Estimates, from a fitted model

Columns: ML-estimated bandgap [electronvolts]; ML-estimated heat conductivity [W/(m K)]; ML-estimated hardness [GPa]; ML-estimated bulk modulus [gigapascals]
Ba2Ta0.75Nb0.25InO6, 3.92 3.7 9 154
PrRbSe₃Zn, 2.47 1.0 1.6 26.5
KNbPbO4, 3.59 1.3 3.3 44.9
BaFeO₅P, 2.58 3.4 5.5 78
Zn₀.₀₂Mg₂.₉₈P₂, 1.78 5.3 3.8 61
AsNiP, 0.52 9 8 121
RbSn₀.₂₅Pb₀.₇₅I₃, 1.53 0.26 0.47 13.2
Cu₀.₉₄Fe₀.₀₆O, 1.48 4.8 5.0 133
tetragonal BaClNaO (P4/nmm), 4.92 1.6 1.6 42.6
Cd₀.₉₅Hg₀.₀₅PSe₃, 2.27 1.4 1.6 34.0
FePSe, 0.29 13 10 130
Cu₃NbS₃.₈₈Se₀.₁₂, 2.56 3.7 3.3 43.3
SSe₂Y₂, 2.38 2.5 3.1 64
In₁.₉₃Ga₀.₀₇HgTe₄, 1.00 0.9 1.2 28.1
Tl2SnSe2.2S0.8, 1.27 0.36 0.58 19.6
orthorhombic Bi₀.₅₉Sb₀.₄₁SeI (Pnma), 1.38 0.60 0.73 23.0